MgGaO(BO3) (space group Pnma), Mg on B's site, in the growth that favours it most by ML-r2SCAN with HSE06 band edges (remark: further charges may be stable) -> formation energy with Fermi level in mid gap 2.17 eV
orthorhombic Li2GeO3 (lithium metagermanate) (space group Cmc2_1, orthorhombic), oxygen-site nitrogen, defect formation energy minimized over growth conditions by ML-r2SCAN with HSE06 band edges (remark: further charges may be stable) -> formation energy with Fermi level in mid gap 2.31 eV
monoclinic Si23CSe48 (space group C2, monoclinic), carbon-site phosphorus, defect formation energy minimized over growth conditions by ML-r2SCAN with HSE06 band edges (remark: further charges may be stable) -> formation energy with Fermi level in mid gap 0.79 eV
monoclinic CaLiSbTe3 (space group P2_1/m, monoclinic), vacancy on the antimony sublattice, defect formation energy minimized over growth conditions by ML-r2SCAN+rVV10 with HSE06 band edges (remark: further charges may be stable) -> formation energy with Fermi level in mid gap 0.28 eV
triclinic Ba3(BO3)2 (barium orthoborate) (space group P-1, triclinic), oxygen self-interstitial, defect formation energy minimized over growth conditions by ML-r2SCAN with HSE06 band edges (remark: further charges may be stable) -> formation energy with Fermi level in mid gap 0.56 eV
Sc2CF2 (space group P-3m1), O on F's site, in the growth that favours it most by ML-r2SCAN+rVV10 with HSE06 band edges (remark: further charges may be stable) -> formation energy with Fermi level in mid gap 0.94 eV
tetragonal MgHgSn2As4 (space group I-4, tetragonal), tin-site platinum, defect formation energy minimized over growth conditions by ML-r2SCAN+rVV10 with HSE06 band edges (remark: further charges may be stable) -> formation energy with Fermi level in mid gap 2.56 eV
tetragonal CdGa2Te4 (cadmium gallium telluride) (space group I-4, tetragonal), gallium self-interstitial, defect formation energy minimized over growth conditions by ML-r2SCAN+rVV10 with HSE06 band edges (remark: further charges may be stable) -> formation energy with Fermi level in mid gap 1.61 eV
Ag3TaTe2S2 (space group Cmm2), interstitial H by an ML model of the study of a defect (r2SCAN, against HSE06's band edges) (remark: further charges may be stable) -> defect's formation energy in mid-gap, under the growth that favours it 1.98 eV
orthorhombic BaIn2Se4 (space group Fddd, orthorhombic), barium-site lanthanum, defect formation energy minimized over growth conditions by ML-r2SCAN+rVV10 with HSE06 band edges (remark: further charges may be stable) -> formation energy with Fermi level in mid gap -0.07 eV
argyrodite Ag8GeS6, sulfur-site iodine, defect formation energy minimized over growth conditions by ML-r2SCAN with HSE06 band edges (remark: further charges may be stable) -> formation energy with Fermi level in mid gap 0.91 eV
monoclinic B4GeSe7 (space group Pc, monoclinic), germanium-site antimony, defect formation energy minimized over growth conditions by ML-r2SCAN+rVV10 with HSE06 band edges (remark: further charges may be stable) -> formation energy with Fermi level in mid gap 1.25 eV
orthorhombic BaTi2O5 (barium dititanate) (space group Pnma, orthorhombic), oxygen-site nitrogen, defect formation energy minimized over growth conditions by ML-r2SCAN with HSE06 band edges (remark: further charges may be stable) -> formation energy with Fermi level in mid gap 1.98 eV
triclinic CaSi2O5, calcium-site lithium, defect formation energy minimized over growth conditions by ML-r2SCAN with HSE06 band edges (remark: further charges may be stable) -> formation energy with Fermi level in mid gap -0.31 eV
tetragonal Ag2GaAlS4 (space group I-4, tetragonal), sulfur-site nitrogen, defect formation energy minimized over growth conditions by ML-r2SCAN with HSE06 band edges (remark: further charges may be stable) -> formation energy with Fermi level in mid gap 2.31 eV
orthorhombic LiTa3O8 (space group Cmcm, orthorhombic), lithium-site nickel, defect formation energy minimized over growth conditions by ML-r2SCAN with HSE06 band edges (remark: further charges may be stable) -> formation energy with Fermi level in mid gap -0.34 eV